Estimates for ideal, clean interfaces

{"formula": "cubic ScNiBi(110) grown on hexagonal Li3N(10-10)", "xc": "ML-r²SCAN+rVV10", "interface separation energy [J/m²]": 1.32}
{"formula": "P-6m2 ZrTe(10-10) on Cmcm Nb2B3(111)", "xc": "ML-r²SCAN+rVV10", "interface separation energy [J/m²]": 1.08}
{"formula": "P-3m1 Sb2Te(0001) on P63mc CdS(0001)B", "xc": "ML-r²SCAN+rVV10", "remark": "this method failed a lab check: work of separation", "interface separation energy [J/m²]": 0.42}
{"formula": "cubic VRh3(110) grown on tetragonal LaSF(001)", "xc": "ML-r²SCAN+rVV10", "remark": "this method failed a lab check: work of separation", "interface separation energy [J/m²]": 1.97}
{"formula": "tetragonal TaMoN(001) grown on cubic BaO(100)", "xc": "ML-r²SCAN+rVV10", "remark": "this method failed a lab check: work of separation", "interface separation energy [J/m²]": 0.96}
{"formula": "hexagonal Sr(0001) grown on tetragonal IrO2(101)", "xc": "ML-r²SCAN+rVV10", "interface separation energy [J/m²]": 3.15}
{"formula": "cubic GaSb(100) grown on orthorhombic Zn2SnO4(001) [spinel (100)]", "xc": "ML-r²SCAN+rVV10", "interface separation energy [J/m²]": 1.48}
{"formula": "cubic CoSi2(110) grown on rhombohedral LaAlO3(11-20)", "xc": "ML-r²SCAN+rVV10", "remark": "this method failed a lab check: work of separation", "interface separation energy [J/m²]": 1.78}
{"formula": "I4/mmm Sr4As2O(001) on P41212 SiO2(001)", "xc": "ML-r²SCAN+rVV10", "interface separation energy [J/m²]": 2.94}
{"formula": "cubic Au(100) grown on rhombohedral AgScO2(01-12)", "xc": "ML-r²SCAN+rVV10", "remark": "this method failed a lab check: work of separation", "interface separation energy [J/m²]": 1.08}
{"formula": "Zr(0001) in contact with B2O3(01−11)", "xc": "ML-r²SCAN+rVV10", "remark": "this method failed a lab check: a work of adhesion's change between two substrates", "work of interfacial separation per unit area [J/m²]": 1.21}
{"formula": "Cu(001) in contact with Ti5Si3(10−10)", "xc": "ML-r²SCAN+rVV10", "remark": "this method has passed no lab check, and failed one on pairs that react", "work of interfacial separation per unit area [J/m²]": 3.77}
{"formula": "hexagonal Be(10-10) grown on rhombohedral AlF3(01-12)", "xc": "ML-r²SCAN+rVV10", "remark": "this method failed a lab check: work of separation", "interface separation energy [J/m²]": 0.72}
{"formula": "cubic YSb(100) grown on hexagonal Ti3SiC2(10-12)", "xc": "ML-r²SCAN+rVV10", "interface separation energy [J/m²]": 1.56}
{"formula": "Cmce P(010) on P63/mmc BaAgSb(0001)", "xc": "ML-r²SCAN+rVV10", "interface separation energy [J/m²]": 0.55}
{"formula": "cubic TiTc(110) grown on cubic ZrN(100)", "xc": "ML-r²SCAN+rVV10", "interface separation energy [J/m²]": 3.15}